Estimates, from a fitted model

For each compound: ML-estimated band gap [eV]; ML-estimated volume modulus [GPa]; ML-estimated heat conductivity [W/(m K)]
MgO0.94S0.06, 7.06 153 18.7
Ba12Sc14O33, 5.09 114 2.43
In0.001TeMg0.999, 3.61 39.7 8.1
BiGaNd2Se6, 1.17 56 0.59
Mg3Sb1.64Bi0.36 (P-3m1), 0.44 41.1 1.34
Al0.408Fe0.072Ga1.46In0.06O3, 4.33 192 6.4
K0.2Cs0.8NbSe2O7, 3.98 29.5 1.24
Zn8Sc4K6Te9S8, 1.75 31.2 1.17
NiSiN2, 2.23 186 25.4
GaSb0.4As0.6, 0.80 67 12.3
Eu3CaO5, 3.09 127 3.59
Al0.07Ga0.93P, 2.27 86 32.2
Sr3As1.44B0.56O2.76, 2.03 53 1.69
Ta3FeSe10, 0.51 43.5 1.62
SrS0.75Se0.25, 4.02 53 5.9
ErNi0.768SbRu0.192 (F-43m), 0.24 99 2.91
NiCs2C4S4, 2.09 17.1 1.60
K0.5Rb0.5Bi2Br7 (P-1), 2.61 13.9 0.322
Ga0.05Hg0.95Sb0.09Te0.91, 0.57 39.3 0.458
GaNa3As2 (P2_1/c), 1.11 29.6 1.63
CsI0.94Cl0.06, 6.03 12.8 0.85
Hg2Sn3ZnSe8, 1.40 32.1 0.65
AlAsS4, 2.74 18.8 2.80
InAg1.75Sb5.75Se8.8O2.2, 1.15 32.1 0.51